Learned estimates of DFT results for materials that may not exist (not calculations):

With an ML model of a dielectric-dependent hybrid+SOC, we obtain for β-Al0.5Ga1.5O3/β-Al0.75In0.5Ga0.75O3 on β-Al0.75In0.25GaO3(010) (remark: this method failed a lab check) a valence-band edge of β-Al0.5Ga1.5O3 above that of β-Al0.75In0.5Ga0.75O3 of 0.02 eV.
With an ML model of a dielectric-dependent hybrid+SOC, we obtain for NaSbO3/BiInO3 on CaTiO3(001) (remark: this method failed a lab check) a valence-band edge of NaSbO3 above that of BiInO3 of -1.94 eV.
Calculations on the La0.5Bi0.5Al0.75In0.25O3/Ag0.5K0.5TaO3 interface (substrate: SrTiO3(001)) with an ML model of a dielectric-dependent hybrid+SOC (remark: this method failed a lab check) yield a valence-band edge of La0.5Bi0.5Al0.75In0.25O3 above that of K0.5Ag0.5TaO3 of 0.12 eV.
Calculations on BaTiO3/Ba0.5Pb0.5Sn0.5Ti0.5O3 on SrHfO3(001) with an ML model of a dielectric-dependent hybrid+SOC (remark: this method failed a lab check) yield a valence-band edge of BaTiO3 above that of Ba0.5Pb0.5Sn0.5Ti0.5O3 of 0.03 eV.
With an ML model of a dielectric-dependent hybrid+SOC, we obtain for LaAlO3/Ba0.5Pb0.5Hf0.25Ge0.75O3 on KNbO3(001) (remark: this method failed a lab check) a valence-band edge of LaAlO3 above that of Ba0.5Pb0.5Hf0.25Ge0.75O3 of -0.44 eV.
With an ML model of a dielectric-dependent hybrid+SOC, we obtain for the SrTiO3/SrGeO3 interface (substrate: LaAlO3(001)) (remark: this method failed a lab check) a valence-band edge of SrTiO3 above that of SrGeO3 of 0.21 eV.
With an ML model of a dielectric-dependent hybrid+SOC, we obtain for NaSbO3/YScO3 on YScO3(001) (remark: this method failed a lab check) a valence-band edge of NaSbO3 above that of YScO3 of -0.78 eV.
With an ML model of a dielectric-dependent hybrid+SOC, we obtain for the NaNbO3/LaSc0.5Al0.5O3 interface (substrate: K0.5Na0.5Nb0.5Sb0.5O3(001)) (remark: this method failed a lab check) a valence-band edge of NaNbO3 above that of LaAl0.5Sc0.5O3 of 0.08 eV.